Surrogate-model predictions

| formula | space group | case | method | migration barrier [eV] |
|---|---|---|---|---|
| cubic ZrN | #225 | migration of the B_Zr–V_Zr pair, rock-salt | ML-estimated r2SCAN meta-GGA | 2.86 |